Properties predicted by machine learning

Within ML-DFT-HSE06, Bi1 Cu2 O4 (#15) is found to have a predicted band gap of 1.43 eV. Within ML-DFT-r2SCAN, Gd1 Se2 Tl1 (#194) is found to have a mean electron effective mass of 1.31 electron masses.